ML-DFT-r2SCAN gives monoclinic Ag2ZnF8 (space group #14) (remark: without LO-TO splitting) a top optical phonon of 615 cm-1.